Surrogate-model predictions

Crystal	System	Functional	Complex binding energy (neutral defects, energy cost of separating the pair) [eV]
ferroelectric orthorhombic HfO2	H_{i}-Co_{i}	surrogate hybrid DFT (HSE06)	2.33